cobalt monoantimonide (CoSb) [P6_3/mmc, No. 194], interchange of one Co atom and one Sb atom, charge: 0; ML-DFT-r2SCAN; ΔE for site exchange of a nearby atom pair: 4.75 eV